Rough figures, taken from calculations and perturbed at random

When the Ca_Al-Hf_Al complex in α-Al2O3 is calculated with approximate HSE06, the binding energy with pair and constituents neutral is 6.22 eV.